Estimates, from a fitted model

For each compound: ML-estimated fundamental gap [eV]; ML-estimated static dielectric constant
CsP0.56Sb0.44O3: 4.7 7.6
Pr(InTe2)3: 0.63 22
Cs3NbW3O13: 3.4 22
CsCl3: 3.4 5.4
CsHoSiSe4: 2.7 10
Ni2Te2.3Mo0.7O8: 3.0 13
TlCu3Sb2Cl3: 1.5 14
Cs2Hf2Te5: 0.9 15
Ti2SmS5: 0.49 23
Zn1.7Ni0.3S: 1.5 14
Ba0.3Sr0.7S: 4.0 10
CuH5SC3O4: 3.1 4.5
Be2CO4: 7.8 4.7
Cl8CrCs5: 3.3 5.6
Sr3AlS4Br: 4.1 11
NaYSnS4: 2.4 11
BiI0.8Br0.2: 0.20 27
BaHgGeTe3Se (Ama2, #40): 1.4 13
Cs2ZnSi3Te8: 1.7 9
LiTbO2: 5.6 14
La5Zn6O4F7: 2.5 19
Ca4InLiSe6: 2.7 14
Cu3AgHf2O6 (C2/c, #15): 2.9 11
Zn1.69Cd1.31P2: 1.0 21
Gd2Mn2Se2O3: 1.6 23
TlSbP2S6: 2.3 20
DyV2ScO8: 3.5 13
Zn2InAgS4: 2.3 9
GaNdSe3: 1.7 17
BrSe2: 1.9 9
Cr0.9Tm0.1Br2: 2.5 6.5
SrGaCrO4: 2.8 11